These calculated values have been blurred a little, so none is exact

| crystal | case | theory | 0/-2 transition level relative to the CBM (downward) [eV] |
|---|---|---|---|
| orthorhombic Si2N2O | N on O's site next to interstitial H | approximate HSE06 | 0.72 |